These calculated values have been blurred a little, so none is exact.

The table lists the approximate r²SCAN E_mig within the (0 0 1) plane for B_{i} migration in tungsten diselenide (P63/mmc, bulk 2H, q=-1) as about 1.3 eV.
The hole barrier height for a Pd3P/4H-SiC (000-1) Schottky contact (remark: this method failed its lab check), according to approximate r²SCAN with HSE06 band edges, is about 2.13 eV.
The transition level ε(+2/+1) measured from the VBM that approximate HSE assigns to Hf on Ga's site next to Ti on Ga's site in β-Ga2O3 (C2/m) is 2.93 eV.
Density functional theory with approximate r²SCAN puts the energy of vacancy formation for vacancy-mediated Au diffusion on the W sublattice in tungsten (Im-3m, bcc) at about 4.03 eV.
The highest saddle-point energy for solute jumps that approximate r²SCAN assigns to vacancy-mediated Zn diffusion on the Ga sublattice in gallium oxide (C2/m, β-phase, q=-4) (remark: The guest and the vacancy have formal charges of one sign, so they may repel, and be kept together only by the definition) is 0.78 eV.
With approximate r²SCAN, the highest saddle-point energy for solute jumps for vacancy-mediated C diffusion on the O sublattice in alumina (C2/m, θ-phase, q=-2) (remark: At the highest saddle the closed shell isn't the lowest electronic state) is about 3.1 eV.
If you need the dopant energy at the interface relative to that in bulk Si0.5Ge0.5 for the Cu interstitial at the interface between Si0.5Ge0.5 and the Si(110) substrate (impurity sheet density 1.19×10¹⁴ cm⁻²) (remark: the alloy is an ordered stand-in), approximate HSE gives about -0.19 eV.
Approximate r²SCAN+rVV10 with HSE06 band edges band offset CBM(top layer) − CBM(bottom layer) for ZrSe2/MoxW1−xSe2 (x = 0.75) bilayer: about -1.06 eV.
Within approximate HSE, the 3D migration barrier for Ga migration by the vacancy mechanism in CaF2 (Fm-3m, fluorite-type, on Ca's site, paired with a vacancy of Ca, charge -1) comes to about 1.03 eV.
Property: association energy (E_F at the VBM, > 0 is attractive); system: N on Se's site next to interstitial H in 2H-WSe2 (P63/mmc); approximate HSE value: 2.09 eV.
Approximate r²SCAN | the Li interstitial at the interface between Ge and the Si(110) substrate (impurity sheet density 0.8×10¹⁴ cm⁻²) | solute segregation energy ΔE_seg referenced to a bulk-like site in Ge | about 0.1 eV
Question: For the (Be_{B} + V_{B}) complex in boron nitride (F-43m) (remark: Be_B–v_B can rearrange into a lower defect), what is the association energy (neutral pair from neutral constituents, > 0 is attractive) in approximate HSE? Answer: about 0.62 eV.
Note on S migration by the vacancy mechanism in GeO2 (P3121, α-quartz, on O's site, paired with a vacancy of O, charge +2): highest saddle-point energy for solute jumps with approximate r²SCAN is about 1.79 eV.
Our approximate HSE estimate of the association energy (neutral pair from neutral constituents, > 0 is attractive) for the (Si_{Hf} + Si_{Hf}) complex in hafnium oxide (Pca21) is about 0.57 eV.
The short answer is that the approximate r²SCAN segregation energy normalised per defect for a Σ27(115) grain boundary in Rh with O in hole 1 is -1.69 eV.
For SnSe/In2Se3-oct bilayer (remark: unreliable, as it has next to no gap), we find the approximate r²SCAN+rVV10 with HSE06 band edges band offset CBM(top layer) − CBM(bottom layer) to be 1.49 eV.
